Machine-learning estimates for possibly hypothetical materials (not simulated directly).

## monolayer HfSe2 on VTe2
ML-r2SCAN+rVV10 with HSE06 band edges results
remark: this method failed a lab check
Ec − EF at the interface: 0.27 eV

## amorphous Si–Al–O–N (33.8 at.% Si, 2.5 at.% Al, 48.4 at.% O and 15.3 at.% N)
ML-r2SCAN meta-GGA results
remark: a learned potential made the glass
form. energy: -2.38 eV atom⁻¹

## ZrSiS/MoSe2 monolayer
ML-r2SCAN+rVV10 with HSE06 band edges results
remark: this method failed a lab check
Ec − EF at the interface: 1.06 eV

## Y3GaS6 (Cmc2_1), Mg dopant on an Y site
ML-r2SCAN with HSE06 band edges results
remark: further charges may be stable
transition level ε(+/0) measured from the VBM: 0.55 eV